# Properties predicted by machine learning for known or invented materials (not simulated directly)

| formula | method | remark | work of separation [J/m²] |
|---|---|---|---|
| film of bixbyite Lu2O3 (110) on monoclinic Zn2V2O7 (110) | ML-r2SCAN+rVV10 | this method failed a lab check | 1.72 |
| R-3c TeO3(11-20) on Pca21 PtGeSe(010) | ML-r2SCAN+rVV10 | this method failed a lab check | 1.46 |
| Fm-3m SnTe(100) on I4/mmm K2MgH4(001) | ML-r2SCAN+rVV10 | this method failed a lab check | 0.30 |
| film of face-centered cubic Pt (111) on α-Tl (0001), fit 4 | ML-r2SCAN+rVV10 | this method failed a lab check | 2.57 |
| film of hexagonal MoS2 (0001) on palmierite-type Ba3P2O8 (0001) | ML-r2SCAN+rVV10 | this method failed a lab check | 0.30 |
| I4/mcm Ta2B(001) on Fm-3m HfO2(111) | ML-r2SCAN+rVV10 | this method failed a lab check | 2.25 |
| film of cubic KCl (110) on orthorhombic Bi2SiO5 (100) | ML-r2SCAN+rVV10 | this method failed a lab check | 0.64 |
| film of hexagonal TiSe (10-10) on trigonal AgScSe2 (10-10) | ML-r2SCAN+rVV10 | this method failed a lab check | 0.96 |
| Pnma Ni2Ge(101) on Ia-3 Lu2O3(110) | ML-r2SCAN+rVV10 | this method failed a lab check | 1.51 |
| Im-3m Li(110) on Pm-3m CsHgF3(110) | ML-r2SCAN+rVV10 | this method failed a lab check | 3.48 |
| film of cubic FeNi3 (100) on trigonal CaI2 (0001) | ML-r2SCAN+rVV10 | this method failed a lab check | 0.47 |
| P4/mmm NbRu(110) on P21/c TaON(100) | ML-r2SCAN+rVV10 | this method failed a lab check | 2.86 |
| film of hexagonal Re (10-10) on orthorhombic HfGeTe4 (010) | ML-r2SCAN+rVV10 | this method failed a lab check | 1.81 |
| film of tetragonal Nb4O5 (100) on cubic Ar (110) | ML-r2SCAN+rVV10 | this method failed a lab check | 0.18 |
| film of zircon-type HfSiO4 (110) on rhombohedral RbTbSe2 (10-14) | ML-r2SCAN+rVV10 | this method failed a lab check | 0.54 |
| P-3m1 Nd2O2S(0001) on I4/mmm Ca4P2O(101) | ML-r2SCAN+rVV10 | this method failed a lab check | 0.87 |